# Values estimated by a neural network for materials that may not exist (not simulated directly)

crystal & space group & system & theory & remark & result \\
\hline
tetragonal As3Ir6Ru2O24 (120) & I-4 & - & ML-r2SCAN+rVV10 & - & γ_surf 1.6 J/m^2 \\
GeS monolayer on a ZrC(100) electrode & - & - & ML-r2SCAN+rVV10 & - & unrelaxed interfacial cleavage energy 1.0 J/m^2 \\
TiN(001)/rock salt-structured NbC(110) & - & - & ML-r2SCAN+rVV10 & this method failed a lab check & interfacial work of separation 2.7 J/m^2 \\
GaN channel with an a-Gd0.7P0.3O1.1N0.47 dielectric & - & - & ML-r2SCAN with hybrid band edges & a learned potential made the glass; this method failed a lab check & electron tunneling barrier 2.0 eV \\
Mn16S7 & I-43m & (111) surface & ML-r2SCAN meta-GGA & - & r2SCAN-calculated adsorption energy E_ads for OH -1.2 eV \\
hexagonal Hf (hafnium) & P6_3/mmc & aluminum dissolved at low concentration & ML-r2SCAN meta-GGA & - & heat of solution with respect to the pure elemental solute -0.6 eV \\
BaSO4 & P21/c & neutral Ba vacancy, Ba-rich & ML-r2SCAN meta-GGA & - & formation enthalpy 12.4 eV \\
Al0.875Ga0.125As0.625P0.375/In0.1875Al0.625Ga0.1875As0.6875Sb0.3125 interface grown on GaAs(001) & - & - & ML-HSE06 with spin–orbit coupling & this method failed a lab check & barrier height for electrons going from the first layer to the second layer 0.2 eV \\
tetragonal MgZrNi2 & P4/mmm & - & ML-r2SCAN meta-GGA & - & heat of formation -0.3 eV atom⁻¹ \\
cubic UNiTe & F-43m & - & ML-r2SCAN+rVV10 & - & heat of formation -0.6 eV atom⁻¹ \\
orthorhombic Ag3PSe4 & Pmn2_1 & strontium-for-silver substitution & ML-HSE06 hybrid DFT & further charges may be stable & ε(+/0) − E_v 1.3 eV \\
MoS2 monolayer channel with an a-Sn0.9Zr0.1O2 dielectric & - & - & ML-r2SCAN with hybrid band edges & a learned potential made the glass; this method failed a lab check & electron tunneling barrier -1.2 eV \\